Q: What does ML-r2SCAN give for a neutral sulfur vacancy defect in lacunar spinel GaMo4S8 (space group F-43m, #216) (S-rich conditions)?
A: The formation enthalpy is 3.4 eV.

Task: estimate the ML-r2SCAN+D3 result for amorphous Sb20Ge19Si22Se39 (remark: a learned potential made the glass).
Answer: formation energy -0.1 eV/atom

Q: What does ML-r2SCAN give for Pt6C (space group C2/c, #15)?
A: The room-temperature resistivity is 23 uOhm cm.

Task: estimate the ML-HSE06 + spin-orbit coupling result for AlAs0.75P0.25/In0.4375Al0.5625As on Si0.75Ge0.25(001) (remark: this method failed a lab check).
Answer: conduction-band edge of In0.4375Al0.5625As above that of AlAs0.75P0.25 0.2 eV

Task: estimate the ML-r2SCAN with HSE06 band edges result for iron substituting for copper in Cu2ZnGeS4 (space group Pmn2_1, #31) (under the most favorable growth conditions for the defect) (remark: further charges may be stable).
Answer: E_form (EF at midgap) 0.8 eV

Task: estimate the ML-r2SCAN result for LiAlW2N4(100) surface (space group Pnnm, #58).
Answer: ionization potential 3.0 eV

Q: What does ML-r2SCAN give for SrKF6(11-20) surface (space group R-3, #148) (from the bulk band edges)?
A: The ionization potential is 8.7 eV.

Q: What does ML-r2SCAN give for Hf and Sc on each other's sites in Sc4HfN5 (space group Immm) (charge: 0)?
A: The formation energy of a close antisite pair is -0.2 eV.

Q: What does ML-r2SCAN give for amorphous SiO2/HfO2 with an oxide layer of 75% Ag and 25% Y (remark: a learned potential made the glass; this method failed a lab check; the HfO2 is largely crystalline)?
A: The threshold voltage shift is -0.89 V.

Q: What does ML-r2SCAN give for Sc6Ta3In2FeCo6 (space group Pn-3m, #224)?
A: The ΔHf is -0.2 eV/atom.

Task: estimate the ML-r2SCAN result for an amorphous SiO2/HfO2 gate stack with 10.9×10¹⁴ cations/cm² in its RbO_x dipole layer (remark: a learned potential made the glass; this method failed a lab check; the HfO2 is largely crystalline).
Answer: threshold voltage shift -2.19 V

Task: estimate the ML-r2SCAN and HSE06 result for Ni3HgTi4O12 (space group Im-3).
Answer: total (electronic + ionic) dielectric constant 159